Machine-learning estimates for real and hypothetical materials

Formula, Space group, Functional, Small-sphere absorption in water over the 700–1350 nm range [μm²/μm³]
MnCuPt3, P63/mmc, ML-r²SCAN, 3.78
Sn14Ni3La15Ca2, Pbam, ML-r²SCAN, 5.26
CuTeSe, Pnma, ML-r2SCAN+rVV10, 8.49
Cd17Rb2, R-3m, ML-r²SCAN, 2.99
Mg3Ga4, Immm, ML-r²SCAN, 2.07
GaCuScBa, R3m, ML-r2SCAN+rVV10, 6.54
RhNi2Fe6, Immm, ML-r²SCAN, 4.91
CuPt2Ba, R3m, ML-r²SCAN, 6.47
La2NiBe3As4, P-4m2, ML-r²SCAN, 5.69
GaIr2Mo2, Immm, ML-r²SCAN, 3.60
CoFe2Er6, Immm, ML-r²SCAN, 5.03
GaCuMoN, P63mc, ML-r²SCAN, 5.19